About these data: all values are estimated by a machine-learned model of the named method and are neither calculated nor measured. Some random noise has been added.

Note that the ML-estimated r2SCAN relaxed work of separation for ζ-Fe2N-type V2C(110) covered first with 1.2e15 S atoms per square centimetre and then with CuAu(101) (remark: not checked against measurements) is about 0.6 J/m².
According to ML-estimated r2SCAN, the work of adhesion (energy per area to part the interface into relaxed surfaces, leaving the impurity where the energy is lower) for an interface holding F at 10.2 atoms per nm² between Au(111) and W2C(111) (ζ-Fe2N structure) (remark: not checked against measurements) equals about 0.2 J/m2.
The ML-estimated r2SCAN+rVV10 functional places the relaxed film-substrate work of separation for the Au(001)/rock salt-type NaCl(110) interface after the addition of B at a dose of 7.6e14 cm^-2 (remark: this method failed a lab check: a work of adhesion's change between two substrates) at 0.43 J/m².
We report the ML-estimated r2SCAN work of separation for a layer of Ir(111) on a substrate of Sr2TiO4(001) (K2NiF4 structure) with Cl at a dose of 1.1e15 cm^-2 sandwiched between them (remark: not checked against measurements) as 0.6 J/m².
The ML-estimated r2SCAN+rVV10 result for the relaxed work of adhesion of the Os(0001)/ReB2(11-20) (rhenium diboride structure) interface with Ti at 5.3 atoms per nm² (remark: this method has passed no lab check, and failed one on pairs that react) is 4.7 J/m2.
